Estimates for ideal, clean interfaces

- C40 TaGe₂(101̄0) on top of orthorhombic Cs₂P₃(001): estimated r²SCAN+rVV10 (remark: this method failed a lab check: work of separation) interfacial work of separation 0.47 J/m²
- Pnnm FeSe2(010) on R-3m CuAlO2(01-12): estimated r²SCAN+rVV10 interfacial work of separation 0.47 J/m²
- tetragonal CuAlSe₂(110) on top of tetragonal CuGaS₂(110): estimated r²SCAN+rVV10 interfacial work of separation 1.26 J/m²
- Pm-3m VIr3(100) on Cmcm ScGe2(010): estimated r²SCAN+rVV10 interfacial work of separation 5.28 J/m²
- orthorhombic NiGe(011) on top of AlB2-type YSi₂(112̄0): estimated r²SCAN+rVV10 interfacial work of separation 1.71 J/m²
- P63/mmc Re(0001) on I4/mcm Ta2Ni(110): estimated r²SCAN+rVV10 interfacial work of separation 5.59 J/m²
- Cmcm Hf3AlN(001) on P6/mmm AlB2(10-11): estimated r²SCAN+rVV10 interfacial work of separation 3.32 J/m²
- monoclinic Li₃TaO₄(001) on top of orthorhombic Sr₂In₂O₅(100): estimated r²SCAN+rVV10 interfacial work of separation 1.56 J/m²
- B20 PdGa(100) on top of orthorhombic ScAlN₂(010) [wurtzite (10-10)]: estimated r²SCAN+rVV10 (remark: this method failed a lab check: work of separation) interfacial work of separation 2.3 J/m²
- cubic CoSi₂(111) on top of L12 VIr₃(100): estimated r²SCAN+rVV10 interfacial work of separation 4.75 J/m²
- bcc V(110) on top of hexagonal InGaO₃(101̄2): estimated r²SCAN+rVV10 (remark: this method failed a lab check: work of separation) interfacial work of separation 4.35 J/m²
- cubic MgPd(110) on top of tetragonal GeO₂(101): estimated r²SCAN+rVV10 (remark: this method failed a lab check: work of separation) interfacial work of separation 2.21 J/m²
- Cr(110) on a Co-terminated FeSi-structured CoSi(111) substrate: estimated r²SCAN+rVV10 (remark: this method has passed no lab check, and failed one on pairs that react) interfacial work of separation 3.76 J/m²
- orthorhombic Cu₂SnTe₃(101) on top of cubic LaMg₂(111): estimated r²SCAN+rVV10 interfacial work of separation 2.02 J/m²
- hexagonal Sm(0001) on top of trigonal ZrTe₂(0001): estimated r²SCAN+rVV10 interfacial work of separation 1.66 J/m²
- hexagonal Co(0001) on top of trigonal BaMg₂P₂(0001): estimated r²SCAN+rVV10 (remark: this method failed a lab check: work of separation) interfacial work of separation 1.74 J/m²
- tetragonal PdHg(110) on top of fcc Pt(100): estimated r²SCAN+rVV10 interfacial work of separation 2.97 J/m²
- orthorhombic SrBi₂Ta₂O₉(100) on top of PbFCl-type NdOCl(001): estimated r²SCAN+rVV10 interfacial work of separation 0.91 J/m²
- P6422 TaSi2(10-10) on P-31m Ta2N(0001): estimated r²SCAN+rVV10 interfacial work of separation 4.47 J/m²
- hexagonal LaCu₂(101̄0) on top of rhombohedral Bi₂Te₃(0001): estimated r²SCAN+rVV10 (remark: this method failed a lab check: work of separation) interfacial work of separation 2.03 J/m²
- 1T'-MoTe₂(001) on top of fluorite-type HgF₂(111): estimated r²SCAN+rVV10 (remark: this method failed a lab check: work of separation) interfacial work of separation 0.44 J/m²
- Fm-3m Pt(111) on Pnnm FeSe2(001): estimated r²SCAN+rVV10 (remark: this method failed a lab check: work of separation) interfacial work of separation 2.7 J/m²
- orthorhombic LaYO₃(100) on top of orthorhombic LaScO₃(001): estimated r²SCAN+rVV10 interfacial work of separation 2.66 J/m²
- P4/mmm NbIr(101) on P6/mmm YCu5(0001): estimated r²SCAN+rVV10 interfacial work of separation 4.04 J/m²